Estimated by a model fitted to DFT

ZrO2 in P21/c, Ni migration by the interstitial mechanism, monoclinic, charge +3 / estimated HSE06 hybrid DFT / migration barrier 3.14 eV
Y3Al5O12 in Ia-3d, Fe migration by the interstitial mechanism, garnet, charge 0 / ML-estimated r2SCAN meta-GGA / migration barrier 0.52 eV
rhombohedral lanthanum aluminum oxide, migration of the molybdenum interstitial, 4+ charge state / surrogate r2SCAN meta-GGA / migration barrier 2.25 eV
rutile titanium(IV) oxide, migration of the lutetium interstitial, 3+ charge state / ML-HSE06 hybrid DFT / migration barrier 1.67 eV
orthorhombic yttrium(III) fluoride, migration of the tungsten interstitial, 6+ charge state / surrogate r2SCAN meta-GGA / migration barrier 2.47 eV
rock-salt magnesium monoxide, vacancy-assisted diffusion of substitutional arsenic on oxygen sites, 1+ charge state / ML-estimated r2SCAN meta-GGA / migration barrier 2.98 eV
3C-carborundum, vacancy-assisted diffusion of substitutional hydrogen on carbon sites, 1- charge state / surrogate r2SCAN meta-GGA / migration barrier 3.38 eV
zinc-blende boron monoarsenide, migration of the nitrogen interstitial, 3- charge state / estimated r2SCAN meta-GGA / migration barrier 1.93 eV
zinc-blende gallium(III) antimonide, migration of the phosphorus interstitial, 1+ charge state / estimated r2SCAN meta-GGA / migration barrier 0.63 eV